Values estimated by a neural network for known or invented materials.

ML-DFT (r2SCAN) predicts that Hf3Ag14BiSe3S6 [C2] has a plasma frequency of 1.96 eV.